Surrogate-model predictions (not first-principles results)

We ran ML-r²SCAN on largely disordered Sr3Al on amorphous HfSiO4 with 7 O/nm² between them (remark: a learned potential made the glass; this method failed a lab check) and found that its effective work function (EWF) is 3.61 eV.

When the (110) surface of Co3B2 (P-1) is calculated with ML-r²SCAN, the WF is 4.75 eV.

We ran ML-r2SCAN+U on K₂NaMoF₆ (Fm3̄m) and found that its hole effective mass is 9.6 m0.

When boron vacancy diffusion in Y₂MnBBi (Cmce) (path: the easiest) is calculated with ML-r2SCAN on a learned potential's paths, the migration barrier Em is 2.51 eV.

When hydrogen in an interstitial position in HfSnO₄ (P4̄m2) is calculated with an ML model of the study of a defect (r2SCAN, against HSE06's band edges) (remark: further charges may be stable), the defect formation energy (DFE) with EF at the center of the band gap, under defect-favoring growth conditions is 0.09 eV.

We ran ML-HSE06 on Al₆(BiO₃)₅F₃ (P6₃/m) and found that its electronic dielectric constant is 3.86.

We ran ML-HSE06 on CsF₂Br (Pnma) and found that its electronic dielectric constant is 2.42.

When the (101) ZrPd₈ surface (I4/mmm) is calculated with ML-r²SCAN, the WF is 4.70 eV.

We ran ML-r²SCAN on SrCaZnIn (F4̄3m) and found that its unscreened plasma frequency is 5.05 eV.

When LuH₂Cl (R3̄m) is calculated with ML-r2SCAN+U+rVV10, the shear modulus G is 27.2 GPa.

We ran ML-r2SCAN+rVV10 on AgScSe₂(101̄2) with a HfTe₃(001) overlayer (remark: this method failed a lab check) and found that its work per unit area to separate the interface into two free surfaces is 0.40 J m-2.

When V on Zn's site in Zn2Si2SbAs3 (C2) is calculated with ML-HSE06 (remark: further charges may be stable), the acceptor level (−1/0) above Ev is 1.44 eV.

When Ti5CoPd4 (P4/mmm) is calculated with ML-r²SCAN, the predicted bandgap energy is 0.00 eV.

We ran ML-r2SCAN+rVV10 on C₁₄H₁₈BrHfO₃S (P1̄) and found that its predicted bandgap energy is 2.87 eV.

When hydrogen in an interstitial position in CsSmSiS₄ (P2₁2₁2₁) (in the growth limit that most favours this defect) is calculated with ML-r2SCAN+rVV10 with HSE06 band edges (remark: further charges may be stable), the defect formation energy with EF halfway between the VBM and CBM is 1.50 eV.

When a tellurium-on-thorium antisite in ThZrTe₆ (Pm) is calculated with ML-r2SCAN+rVV10 with HSE06 band edges (remark: further charges may be stable), the donor level (0/+1) above Ev is 0.13 eV.

When MgTi2Rh2CuAl2 (P-4m2) is calculated with ML-r²SCAN, the unscreened plasma frequency is 2.73 eV.

We ran ML-r2SCAN+rVV10 on BaI₂(100) with a NbRh₃(100) overlayer (remark: this method failed a lab check) and found that its work per unit area to separate the interface into two free surfaces is 1.12 J m-2.

When a LaPt₅/ZnO(101̄0) Schottky junction is calculated with ML-r²SCAN, the areal energy density of the interface is 0.34 J m-2.

We ran ML-r2SCAN+rVV10 on BaCd₂Pb₁₆O₁₃ (Pnma) and found that its predicted bandgap energy is 0.29 eV.

We ran ML-r²SCAN on ZrOF₂ (P4/mmm) and found that its predicted bandgap energy is 4.18 eV.

When an amorphous SiO₂/HfO₂ gate stack with 50% Mo–50% W oxide dipole layer is calculated with ML-r²SCAN (remark: a learned potential made the glass; this method failed a lab check; the HfO2 is largely crystalline), the ΔVt is -0.217 V.

When the (001) PbEu₂Sb₂Te₂S surface (P4/nmm) is calculated with ML-PBEsol, the surface energy per unit area is 0.27 J m-2.

When RbTbS2 (R-3m) is calculated with ML-r²SCAN (remark: without LO-TO splitting), the maximum zone-center phonon frequency (no LO-TO splitting) is 273 1/cm.